Rough figures, taken from calculations and perturbed at random

ferroelectric orthorhombic HfO2, Mg–Si complex (Mg_Hf–Si_Hf) / approximate DFT-HSE06 (remark: some electrons of Mg_Hf–Si_Hf(-4) may be the host's own; Mg_Hf–Si_Hf(-4) may not be converged) / transition level above valence band (-3/-4): 5.3 eV